Values estimated by a neural network for real and hypothetical materials.

ML-HSE06 hybrid DFT run on tetragonal Lu8Sc7GaS8O16 (I4_122) finished: high-frequency dielectric constant = 4.8
an ML model of a dielectric-dependent hybrid + spin-orbit coupling run on junction between Ba0.5Pb0.5Zr0.5Ge0.5O3 and PbSn0.5Ti0.5O3, pseudomorphic on LaAl0.5In0.5O3(001) (remark: this method failed a lab check) finished: barrier height for electrons going from Ba0.5Pb0.5Zr0.5Ge0.5O3 to PbSn0.5Ti0.5O3 = -0.9 eV
an ML model of a learned potential run on glassy La–Si–Mg–O (17.8 at.% La, 15.2 at.% Si, 4.9 at.% Mg and 62 at.% O) finished: density = 4.6 g cm⁻³
ML-HSE06 hybrid DFT run on monoclinic C14H10O4 (P2/c) finished: high-frequency dielectric constant = 3.1
ML-r2SCAN meta-GGA run on CuGa2 on BP(001) finished: interface energy E_int = 1.0 J m-2
ML-r2SCAN meta-GGA run on hexagonal Zr (P6_3/mmc), Ga as a dilute alloying solute finished: enthalpy of solution from the pure element = -0.9 eV
ML-G0W0 with spin-orbit coupling run on monoclinic Pb2Mg(FeO3)2 (C2/c) finished: estimated band gap = 3.2 eV
ML-r2SCAN meta-GGA run on monoclinic GeW2O6(0 1 0) slab (C2/c) finished: specific surface energy = 0.7 J m-2
ML-r2SCAN meta-GGA run on Y2Ru2Ga (P4/mbm) finished: estimated band gap = 0.0 eV
ML-r2SCAN meta-GGA run on Ti2OsAl (Pmma) finished: E_form = -0.6 eV/atom
ML-HSE06 hybrid DFT run on triclinic Yb3YH4Br4F4 (P1) finished: estimated band gap = 2.9 eV
ML-r2SCAN+rVV10 run on Ag2InGaO4 (I-4), neutral Ag vacancy, Ag-rich finished: defect formation energy = 0.8 eV
ML-r2SCAN meta-GGA run on amorphous W60Ti15B18Zr7 (remark: a learned potential made the glass; the modulus is about 15% above a fully relaxed glass's) finished: Young's modulus (Y) = 207 GPa
ML-r2SCAN meta-GGA run on melt-quenched amorphous WTaNi (atomic ratio W:Ta:Ni = 47:39:14) (remark: a learned potential made the glass) finished: density = 16.4 g cm⁻³
ML-r2SCAN meta-GGA run on orthorhombic ScGe2 (Cmcm) (remark: without LO-TO splitting) finished: highest-frequency Γ mode without LO–TO splitting = 269 cm^-1
an ML model of a learned potential run on glassy GeSbSe (atomic ratio Ge:Sb:Se = 17:15:68) finished: density = 4.4 g cm⁻³
ML-r2SCAN meta-GGA run on monoclinic EuInSO2F6 (P2_1/c) finished: hole effective mass mh* = 22 m0
ML-r2SCAN+rVV10 run on glassy In–Sn–Si–O (22.6 at.% In, 11.9 at.% Sn, 2.6 at.% Si and 62.9 at.% O) (remark: a learned potential made the glass) finished: energy of formation from the elements = -1.9 eV/atom
ML-r2SCAN with HSE06's shift run on glassy K–Ge–O (49.3 at.% K, 8.7 at.% Ge and 42 at.% O) (remark: a learned potential made the glass; this method failed a lab check) finished: estimated band gap energy by the Tauc method = 3.2 eV
ML-r2SCAN meta-GGA run on rhombohedral Na2Sr7O8 (R-3m), Na_Sr + Sr_Na antisite pair, charge: 0 finished: site-exchange energy for two neighboring atoms = 0.7 eV
ML-r2SCAN meta-GGA run on orthorhombic Li3P5O9·H2O (Pca2_1) finished: hole effective mass mh* = 8 m0
ML-r2SCAN meta-GGA run on hexagonal Zr6GaSn2(10-11) slab (P-62m) finished: specific surface energy = 1.8 J m-2
ML-HSE06 hybrid DFT run on orthorhombic CaZn3Te4 (Pmn2_1) finished: estimated band gap = 2.4 eV
ML-HSE06 hybrid DFT run on monoclinic LaCuAlFeO6 (Pc) finished: estimated band gap = 1.6 eV